ML estimates for possibly hypothetical materials (not first-principles results)

ML-r2SCAN meta-GGA run on vanadium gold silicide (V12AuSi3) (Pmmm) finished: bulk modulus = 195 GPa
ML-r2SCAN meta-GGA run on intermetallic W3Ni (Pbcm), (010) surface plane finished: work function = 4.77 eV
an ML model of a dielectric-dependent hybrid+SOC run on LaLu0.75In0.25O3–LaScO3 heterointerface on AgSbO3(001) (remark: this method failed a lab check) finished: hole barrier from the first layer into the second = 0.44 eV
ML-r2SCAN+rVV10 run on CeTlSn (I41/amd) finished: energy of formation = -0.56 eV per atom
ML-r2SCAN meta-GGA run on AlGe2As (Pmm2), calculated at 300 K finished: isotopically pure lattice thermal conductivity = 34 W/(m K)
ML-r2SCAN+rVV10 with HSE06 band edges run on cubic Na2Se(110)/hexagonal MgTe(10-10) finished: valence offset (film less substrate) = -0.58 eV
ML-r2SCAN+U run on MgHg3O4 (P-4) finished: bulk modulus = 59 GPa
ML-r2SCAN meta-GGA run on intermetallic TiV2Be4 (Immm), (010) surface plane finished: work function = 4.21 eV
ML-r2SCAN with HSE06 band edges run on Ba2SiO4 (Cmc21), Si on Ba's site, in the growth that favours it most (remark: further charges may be stable) finished: formation energy with Fermi level in mid gap = 2.85 eV
ML-HSE06 hybrid DFT run on indium mononitride (InN) (Cmcm), (111) surface plane, from the bulk band edges finished: ionization potential = 5.37 eV
ML-r2SCAN, quasi-harmonic to first order run on indium tantalum oxide (In3TaO7) (P-1) finished: mean linear thermal expansion at 300 K by r2SCAN = 5.6 10⁻⁶/K
ML-r2SCAN meta-GGA run on platinum copper arsenide (Pt3CuAs8) (R-3) finished: estimated band gap = 0.00 eV